Rough figures, taken from calculations and perturbed at random

Crystal, System, Theory, Remark, +1/0 level relative to the VBM [eV]
polar orthorhombic HfO2, yttrium in place of one hafnium atom, approximate HSE06, the host may rearrange around Y_Hf(+1), -0.07